Values estimated by a neural network for real and hypothetical materials (not simulated directly)

* RbAs2O4 (#2): ML-r²SCAN+SOC SOC-induced valence-band spin splitting 0.00 meV
* SmCsO2 (#146): ML-r2SCAN meta-GGA vib. free energy (298 K) -13 meV/atom
* Y3FeHf4 (#164): ML-r2SCAN meta-GGA DOS(EF) (with SOC) 0.91 per eV per atom
* CsFeCl3·2H2O (Pcca): ML-r2SCAN meta-GGA highest zone-centre LO frequency 3515 cm^-1
* Pt5TiSi (#139): ML-r2SCAN meta-GGA optical reflectivity R at 450 nm 61.8 %
* SnHAsO4 (#14): ML-r²SCAN+rVV10 and r²SCAN conduction-band Fröhlich electron–phonon coupling constant 2.32
* Al5Zn2Ca (#156): ML-r2SCAN meta-GGA interband contribution to ε2 at 3 eV 16.4
* Ni2Pt5Au (P-1): ML-r2SCAN meta-GGA ρ_calc 18.2 g/cm³